Machine-learning estimates, not calculations

compound, symmetry, case, method, remark, trap level Et − Ev (0/+) [eV]
monoclinic HfO2, P21/c, Lu on Hf's site next to interstitial Fe, ML-predicted HSE06, shallow levels aren't counted, 2.6